# Machine-learning estimates (not first-principles results)

Q: What does ML-r2SCAN give for the Ca-Sr-Cu compound Ca2SrCu9 (#2)?
A: The E_f is -0.08 eV per atom.

Q: What does ML-r2SCAN+rVV10 give for amorphous Si63Zn37 oxynitride with 19% N (remark: a learned potential made the glass)?
A: The tensile modulus is 92 GPa.

Task: estimate the ML-r2SCAN result for a (010) slab of strontium hafnium tin sulfide SrHfSnS5 (#14).
Answer: ionization energy 6.08 eV

Task: estimate the ML-HSE06 + SOC result for AlP/In0.3125Ga0.6875As on In0.25Al0.75As(001) (remark: this method failed a lab check).
Answer: valence band offset (AlP relative to In0.3125Ga0.6875As) -0.79 eV

Q: What does ML-r2SCAN give for EuSnAs (P-62c)?
A: The predicted energy band gap is 0.00 eV.

Task: estimate the ML-r2SCAN+rVV10 result for Tl2La5Sb5S2 (#141).
Answer: bulk modulus 59 GPa

Task: estimate the ML-r2SCAN result for a (011) slab of magnesium cobalt oxide MgCoO2 (#5) (from the bulk band edges).
Answer: ionization energy 4.45 eV

Task: estimate the ML-r2SCAN+rVV10 result for P-3m1 Cs2PtC2(10-10) on P63/mmc Li3As(10-11) (remark: this method failed a lab check).
Answer: ideal work of separation 0.61 J m-2

Task: estimate the ML-r2SCAN with HSE06 band edges result for W on Sn's site in SnWO3 (P-6) (remark: further charges may be stable).
Answer: (0/−1) defect level above the top of the valence band 1.21 eV

Task: estimate the ML-r2SCAN+rVV10 result for the (101) surface of YVO4 (I41/amd).
Answer: E_surf 1.20 J m-2

Task: estimate the ML-r2SCAN+rVV10 result for amorphous Si41Ge39Cu20 oxide (remark: a learned potential made the glass).
Answer: tensile modulus 54 GPa

Q: What does ML-HSE06 give for a (010) slab of strontium nickel fluoride SrNiF4 (#36) (from the bulk band edges)?
A: The ionization energy is 8.45 eV.